Learned estimates of DFT results for real and hypothetical materials (not first-principles results)

1. junction between SrZr₀.₂₅Sn₀.₇₅O₃ and Ba₀.₅Sr₀.₅TiO₃ grown on SrZrO₃(001): an ML model of a dielectric-dependent hybrid+SOC (remark: this method failed a lab check) barrier height for holes going from SrZr₀.₂₅Sn₀.₇₅O₃ to Ba₀.₅Sr₀.₅TiO₃ -1.0 eV
2. Cd (10-10) contact to ML HfSe₂: ML-r2SCAN+rVV10 with HSE06 band edges (remark: this method failed a lab check) n-type Schottky barrier 0.2 eV
3. a-SiO₂-Y₂O₃-TiO₂ (molar ratio 65.5:19:15.5): an ML model of a learned potential volumetric mass density 3.4 g/cc
4. C₁₃H₁₆N₄OS (P-1, No. 2): ML-r2SCAN+rVV10 hole eff. mass 10 mₑ
5. bilayer PbAs₂Se₄: ML-r2SCAN+rVV10 (remark: this method failed a lab check) separation energy per unit area 0.32 J/m2
6. Sr₃TiPHN₂ (C2, No. 5): ML-r2SCAN+rVV10 formation enthalpy -1.3 eV atom⁻¹
7. amorphous Ge35Te33Se32: ML-r2SCAN (remark: a learned potential made the glass) ε_s 16
8. Ba₂Ca₃Mg₈CuGe₁₈ (P1, No. 1): ML-r2SCAN K_0 53 GPa
9. copper aluminum yttrium telluride CuAlY₄Te₈ (F-43m, No. 216), neutral Va_Al defect, Al-rich chemical potentials: ML-r2SCAN+rVV10 defect formation enthalpy ΔH_f 2.2 eV
10. amorphous Sc0.6Ca0.4O1.3 on GaN: ML-r2SCAN with hybrid band edges (remark: a learned potential made the glass; this method failed a lab check) conduction band discontinuity (Sc₀.₆Ca₀.₄O₁.₃ relative to GaN) 1.7 eV
11. barium platinum oxide Ba₄Pt₃O₉ (P1, No. 1): ML-r2SCAN+rVV10 hole eff. mass 9 mₑ
12. intermetallic CaPtSn₂ (Cmcm, No. 63): ML-PBEsol+SOC bulk resistivity at room temperature 23 uOhm cm
13. ScRe₂/H-terminated diamond (111) Schottky contact: ML-r2SCAN with HSE06 band edges (remark: this method failed a lab check) n-type Schottky barrier 4.0 eV
14. TmAg3Se3 (R-3), neutral Ag vacancy, Ag-rich: ML-r2SCAN+rVV10 defect formation enthalpy ΔH_f 0.6 eV
15. amorphous Si0.6Ge0.4O2 on monolayer WSe2: ML-r2SCAN with hybrid band edges (remark: a learned potential made the glass; this method failed a lab check) conduction band discontinuity (Si₀.₆Ge₀.₄O₂ relative to WSe₂) 1.2 eV
16. ordered CaCd₀.₅Zn₀.₅OSe (P1, No. 1): ML-r2SCAN hole eff. mass 1.1 mₑ
17. cubic BP (111)B covered by cubic MnS (100): ML-r2SCAN+rVV10 (remark: this method failed a lab check) work of separation per unit area 1.3 J/m2
18. Ca₃C₃Te (P3m1, No. 156): ML-r2SCAN conduction-band effective mass 1.1 mₑ
19. amorphous La0.6Ga0.4O1.09N0.27 on Ga2AsP: ML-r2SCAN with hybrid band edges (remark: a learned potential made the glass; this method failed a lab check) conduction band discontinuity (La₀.₆Ga₀.₄O₁.₀₉N₀.₂₇ relative to Ga₂AsP) 1.0 eV
20. intermetallic LiMn₂RhPt₂ (P4/mmm, No. 123), neutral Va_Pt defect, Pt-rich chemical potentials: ML-r2SCAN defect formation enthalpy ΔH_f 2.2 eV
21. neodymium nickel oxide Nd₈Ni₄O₁₇ (I4₁/amd, No. 141): ML-r2SCAN+U (remark: 4f levels left out) predicted electronic band gap 0.0 eV
22. P3221 SiO2(01-11) on Fm-3m Cs2PbCl6(111): ML-r2SCAN+rVV10 with HSE06 band edges barrier height for holes going from SiO₂ to Cs₂PbCl₆ -1.1 eV
23. amorphous SiO2/HfO2 with an oxide layer of Po, at 10.9×10¹⁴ cations/cm²: ML-r2SCAN (remark: a learned potential made the glass; this method failed a lab check; the HfO2 is largely crystalline) shift in threshold voltage -0.84 V
24. FeNaTaWO₆ (R-3m, No. 166): ML-r2SCAN bulk resistivity at room temperature 67 uOhm cm